Learned estimates of DFT results for possibly hypothetical materials (not calculations):

At the ML-r2SCAN meta-GGA level, ordered MgGeAs1.5Sb0.5 (space group C2) shows a Fröhlich coupling constant α for electrons of 0.09.

According to ML-r²SCAN+rVV10 and r²SCAN, GaIrSe3 (space group P-31m) has a Fröhlich coupling constant α for electrons of 0.23.

According to ML-r2SCAN meta-GGA, RaSPd (space group C2/m) has a Fröhlich coupling constant α for electrons of 1.6.

According to ML-r2SCAN meta-GGA, olivine LiCaAsO4 has a Fröhlich coupling constant α for electrons of 2.6.

According to ML-r2SCAN meta-GGA, C15H13BrN2O (space group P21) has a Fröhlich coupling constant α for electrons of 4.

According to ML-r²SCAN+rVV10 and r²SCAN, ordered AgInSe0.5S1.5 (space group C2) has a Fröhlich coupling constant α for electrons of 0.31.

According to ML-r2SCAN meta-GGA, SrO2 (space group Pnma) has a Fröhlich coupling constant α for electrons of 4.

According to ML-r2SCAN meta-GGA, MgSnSi2O6 (space group Cmcm) has a Fröhlich coupling constant α for electrons of 3.4.

According to ML-r2SCAN meta-GGA, ordered Fe3Mo1.5W1.5O13 (space group C2/c) has a Fröhlich coupling constant α for electrons of 3.3.

According to ML-r²SCAN+rVV10 and r²SCAN, Th3P4 (space group I-43d) has a Fröhlich coupling constant α for electrons of 0.30.

According to ML-r2SCAN meta-GGA, Be5ZnN4 (space group Pmmn) has a Fröhlich coupling constant α for electrons of 1.1.

According to ML-r²SCAN+rVV10 and r²SCAN, ScPSe2S2 (space group R-3) has a Fröhlich coupling constant α for electrons of 1.3.